## SnHf3O8 (I-42m, #121), In_i
an ML model of the study of a defect (r2SCAN, against HSE06's band edges) results
remark: further charges may be stable
defect's formation energy in mid-gap, under the growth that favours it: 4.08 eV

## GaGe4SbO12 (Fdd2, #43), (310) surface plane
ML-DFT (r2SCAN) results
ionization energy: 7.76 eV

## amorphous Hf64Al23Mg13 oxide
ML-r2SCAN+rVV10 results
remark: a learned potential made the glass
Young's modulus: 151 GPa

## amorphous Al2O3 with a crystalline Ti3MgC4 overlayer, with 7 O/nm² at the interface
ML-DFT (r2SCAN) results
remark: a learned potential made the glass; this method failed a lab check
effective work function: 4.30 eV